{"formula": "Ca2Nb2O7", "sg": "I4/m", "xc": "ML-HSE", "optical birefringence": 0.037}